HfRu on InAlP2(110) by ML-r2SCAN => interfacial energy per unit area (γ_int) 0.8 J/m²
NiAs2 contact to Si(110) by ML-r2SCAN => interfacial energy per unit area (γ_int) 0.7 J/m²